Estimates from a network trained on simulations for known or invented materials.

Compound & Symmetry & Case & Method & Remark & Result \\
\hline
TiIr/N-terminated diamond(001) interface & - & - & ML-r2SCAN with HSE06 band edges & this method failed a lab check & electron barrier 3.50 eV \\
SrCu2Sb2 & I4/mmm, No. 139 & neutral strontium vacancy (V(Sr)), Sr-rich growth conditions & ML-r²SCAN & - & formation energy 2.73 eV \\
CePu2O6 & P-3m1 & at 300 K & ML-r²SCAN & - & isotopically pure lattice thermal conductivity 7.7 W/(m K) \\
NiAl2O5 & Pnnm, No. 58 & - & ML-r2SCAN+U & without LO-TO splitting & highest zone-center phonon frequency 895 cm⁻¹ \\
Pd & - & Cu in dilute solid solution & ML-r²SCAN & - & heat of solution from its element -0.19 eV \\
NaTaF6 & R-3, No. 148 & (10-14) face, from the bulk band edges & ML-HSE06 & - & ionization potential 11.74 eV \\
MgGa2/Si(110) interface & - & - & ML-r2SCAN with HSE06 band edges & this method failed a lab check & electron barrier 0.61 eV \\
CdZn3Te4 & Pmn21 & Al on Zn's site & ML-HSE06 & further charges may be stable & transition level above valence band (+1/0) 2.09 eV \\
crystalline Ru3Al on amorphous HfO2 with 7 O/nm² between them & - & - & ML-r²SCAN & a learned potential made the glass & unrelaxed work of separation 2.42 J/m² \\
Mg2BeBaS4 & I-42m, No. 121 & (112) face & ML-r2SCAN+rVV10 & - & ionization potential 5.74 eV \\
PdSe2 & Pbca, No. 61 & palladium on the selenium site (Pd(Se)) & ML-r2SCAN with HSE06 band edges & further charges may be stable & transition level above valence band (0/-1) 0.34 eV \\
YPd3S4 & Pm-3n, No. 223 & - & ML-r²SCAN & - & resistivity at 300 K 100 μΩ cm \\